Approximate values from a learned model for known or invented materials (not simulated directly):

BaTl2SnSe4 in P3121 by ML-r²SCAN => bulk modulus 26 GPa
SrMg3MnPt2 in P6/mmm by ML-r²SCAN => bulk modulus 66 GPa